{"formula": "Sr3MgY8", "sg": "R3m", "xc": "ML-r²SCAN", "plasma frequency [eV]": 1.4}
{"formula": "Fe₂Ga₂MnSc₄N₉", "sg": "P-1, No. 2", "xc": "ML-r²SCAN", "electronic permittivity": 11}
{"formula": "melt-quenched amorphous H-C (33 at.% C, balance H, 2.215 g/cc)", "xc": "ML-r2SCAN+rVV10", "remark": "a learned potential made the glass", "formation energy [eV/atom]": -0.1}
{"formula": "amorphous Ga9As17Se74", "xc": "ML-r2SCAN+D3", "remark": "a learned potential made the glass", "estimated gap without tail states [eV]": 1.5}